According to ML-r2SCAN, Mn7CrP8Ru8 (P63/mmc) has a Drude plasma energy ħΩ_p of 1.97 eV.

According to ML-r2SCAN+rVV10 with HSE06 band edges, monoclinic XeF4(11-1) deposited on tetragonal InGaSb2(100) [zincblende (110)], coincidence cell 2 has a barrier height for holes going from XeF4 to InGaSb2 of -2.87 eV.